# Estimates from a network trained on simulations for known or invented materials (not first-principles results)

ML-r²SCAN predicts that the (110) surface of KVO3 (P21/c) has an E_vac − E_VBM of 6.54 eV.
ML-r²SCAN+rVV10 with HSE06 band edges predicts that ML MoSSe (S side down) on an antimony(01-12) electrode (remark: this method failed a lab check) has a Schottky barrier to the conduction band of 0.24 eV.